Estimates, from a fitted model

Columns: ML-estimated band gap [electronvolts]; ML-estimated volume per atom [Å³]
RbAuCl3: 1.7 29.3
Na5AlS4: 3.6 22.0
BaMgBi0.98La0.02F: 0.9 26.7
Li2V4O11: 2.0 11.66
Cr1.9Mn0.1Si3: 0.34 12.25
Eu2NiO4 (P4/ncc, #130): 2.7 12.81
Hf6TaP7O32: 5.1 14.27
Bi2CoO4: 2.2 15.21